compound & space group & system & method & remark & result \\
\hline
TlInMo2O8 & Pnma & at 300 K & ML-r2SCAN & - & lattice thermal conductivity without isotope scattering 0.8 W m⁻¹ K⁻¹ \\
ScRu on a GaAs(110) substrate & - & - & ML-r2SCAN with HSE06 band edges & this method failed a lab check & n-type barrier height 0.5 eV \\
As$_{23}$B$_{24}$P$_{3}$Zn & P1 & substitutional La impurity at the P site & ML-HSE06 & further charges may be stable & (0/+) thermodynamic transition level above the valence band edge 0.2 eV \\
Hf$_{2}$O$_{12}$PbSc$_{4}$ & P$\bar{1}$ & - & ML-r2SCAN & - & m$_{e}$* 1.1 m_0 \\
monoclinic Lu$_{7}$Bi$_{8}$AlO$_{32}$ & No. 5 & - & ML-r2SCAN & - & predicted energy band gap 1.0 eV \\
lanthanum oxide fluoride (LaOF) & P4/nmm & substitutional Co impurity at the La site, under the most favorable growth conditions for the defect & ML-r2SCAN with HSE06 band edges & further charges may be stable & formation energy ΔE$_{f}$ with the Fermi level at the center of the bandgap 1.1 eV \\
Hf$_{2}$Mo$_{2}$Pd$_{2}$Re$_{2}$Zr & P4/mbm & - & ML-r2SCAN & - & unscreened plasma frequency 3.5 eV \\
melt-quenched amorphous hafnium silicon oxide (Hf$_{0.96}$Si$_{0.04}$O$_{2}$) & - & - & ML-r2SCAN+rVV10 & a learned potential made the glass & elastic modulus 149 GPa \\